According to ML-r2SCAN+rVV10, a neutral missing tellurium atom in Rb<sub>3</sub>AsTe<sub>3</sub> (P2<sub>1</sub>3) (tellurium chemical potential at its upper limit) has an E<sub>f</sub> of 1.5 eV.
At the ML-r2SCAN level, a neutral O vacancy in Ni3Al4NbO15 (P4/mbm) (O-rich) shows an E<sub>f</sub> of 0.5 eV.
According to ML-r2SCAN, a neutral missing oxygen atom in As<sub>16</sub>Ta<sub>9</sub>P<sub>6</sub>PaO<sub>48</sub> (C2) (oxygen chemical potential at its upper limit) has an E<sub>f</sub> of 3.1 eV.
At the ML-r2SCAN level, a neutral vacant molybdenum site (Va_Mo) in RhMoZr6 (#139) (Mo-rich) shows an E<sub>f</sub> of 1.8 eV.
According to ML-r2SCAN+rVV10, a neutral In vacancy in Ba2InTe (Cmcm) (In-rich) has an E<sub>f</sub> of 1.5 eV.
According to ML-r2SCAN, a neutral missing arsenic atom in ordered Zr<sub>1.5</sub>Ti<sub>0.5</sub>As (R32) (arsenic chemical potential at its upper limit) has an E<sub>f</sub> of 4.7 eV.
According to ML-r2SCAN+U, a neutral Mg vacancy in MgSnO3 (Pnma) (Mg-rich) has an E<sub>f</sub> of 9.5 eV.
At the ML-r2SCAN level, a neutral missing oxygen atom in IrSn<sub>2</sub>LiO<sub>6</sub> (I4/m) (oxygen chemical potential at its upper limit) shows an E<sub>f</sub> of 3.4 eV.
At the ML-r2SCAN level, a neutral missing niobium atom in Nb<sub>3</sub>CoS<sub>6</sub> (P6<sub>3</sub>22) (niobium chemical potential at its upper limit) shows an E<sub>f</sub> of 5.3 eV.
At the ML-r2SCAN level, a neutral missing oxygen atom in Sr<sub>2</sub>Sb<sub>2</sub>O<sub>7</sub> (P-1) (oxygen chemical potential at its upper limit) shows an E<sub>f</sub> of 2.5 eV.
At the ML-r2SCAN level, a neutral missing oxygen atom in TeS<sub>2</sub>O<sub>7</sub> (P2<sub>1</sub>/c) (oxygen chemical potential at its upper limit) shows an E<sub>f</sub> of 2.1 eV.
According to ML-r2SCAN, a neutral missing iridium atom in BeIr (Pm-3m) (iridium chemical potential at its upper limit) has an E<sub>f</sub> of 1.8 eV.
At the ML-r2SCAN+rVV10 level, a neutral missing sulfur atom in ThTeS (P3m1) (sulfur chemical potential at its upper limit) shows an E<sub>f</sub> of 4.8 eV.
At the ML-r2SCAN level, a neutral Ta vacancy in Hf2TaC3 (P-3m1) (Ta-rich) shows an E<sub>f</sub> of 6.2 eV.
At the ML-r2SCAN+rVV10 level, a neutral missing tellurium atom in ScZn<sub>2</sub>AgTe<sub>2</sub>S<sub>2</sub> (Cm) (tellurium chemical potential at its upper limit) shows an E<sub>f</sub> of 1.9 eV.
At the ML-r2SCAN level, a neutral Si vacancy in Mn2CoSi (F-43m) (Si-rich) shows an E<sub>f</sub> of 2.6 eV.
According to ML-r2SCAN, a neutral missing nitrogen atom in In<sub>5</sub>Zn<sub>6</sub>Ta<sub>3</sub>Si<sub>6</sub>N<sub>22</sub> (Pc) (nitrogen chemical potential at its upper limit) has an E<sub>f</sub> of 2.8 eV.
According to ML-r2SCAN, a neutral missing oxygen atom in MoMgO<sub>4</sub> (Cmmm) (oxygen chemical potential at its upper limit) has an E<sub>f</sub> of 3.4 eV.
At the ML-r2SCAN level, a neutral missing hafnium atom in TaHf<sub>7</sub>N<sub>8</sub> (Fm-3m) (hafnium chemical potential at its upper limit) shows an E<sub>f</sub> of 1.2 eV.
At the ML-r2SCAN level, a neutral missing lithium atom in Li<sub>2</sub>PO<sub>2</sub>N (Cmc2<sub>1</sub>) (lithium chemical potential at its upper limit) shows an E<sub>f</sub> of 5.1 eV.
According to ML-r2SCAN+rVV10, a neutral Ga vacancy in AlGa7Sb8 (F-43m) (Ga-rich) has an E<sub>f</sub> of 2.2 eV.
According to ML-r2SCAN, a neutral missing nickel atom in Ni<sub>2</sub>Tm<sub>6</sub>Ge (Immm) (nickel chemical potential at its upper limit) has an E<sub>f</sub> of 1.3 eV.
At the ML-r2SCAN level, a neutral missing oxygen atom in CuTa<sub>2</sub>O<sub>6</sub> (Pmn2<sub>1</sub>) (oxygen chemical potential at its upper limit) shows an E<sub>f</sub> of 3.6 eV.
According to ML-r2SCAN, a neutral missing calcium atom in AlSmCaO<sub>4</sub> (I4mm) (calcium chemical potential at its upper limit) has an E<sub>f</sub> of 9.1 eV.
According to ML-r2SCAN, a neutral N vacancy in Ni3Te16Mo15As6N8 (P63/mmc) (N-rich) has an E<sub>f</sub> of 2.6 eV.
At the ML-r2SCAN level, a neutral As vacancy in Sr2Hf22As2N23F2 (R3m) (As-rich) shows an E<sub>f</sub> of 2.0 eV.
At the ML-r2SCAN+rVV10 level, a neutral missing bismuth atom in Bi<sub>2</sub>Fe (Pa-3) (bismuth chemical potential at its upper limit) shows an E<sub>f</sub> of 1.0 eV.
According to ML-r2SCAN, a neutral C vacancy in TiRu3C (Pm-3m) (C-rich) has an E<sub>f</sub> of 0.3 eV.
At the ML-r2SCAN level, a neutral Sr vacancy in SrRuSi (Pnma) (Sr-rich) shows an E<sub>f</sub> of 2.4 eV.
At the ML-r2SCAN level, a neutral missing zirconium atom in ordered Hf<sub>1.5</sub>Zr<sub>0.5</sub>Ru (P4/mmm) (zirconium chemical potential at its upper limit) shows an E<sub>f</sub> of 2.3 eV.
At the ML-r2SCAN level, a neutral missing nitrogen atom in Po<sub>6</sub>ON (R-3) (nitrogen chemical potential at its upper limit) shows an E<sub>f</sub> of 0.2 eV.
At the ML-r2SCAN level, a neutral missing niobium atom in Nb<sub>2</sub>ZrON<sub>4</sub> (Cmc2<sub>1</sub>) (niobium chemical potential at its upper limit) shows an E<sub>f</sub> of 8.6 eV.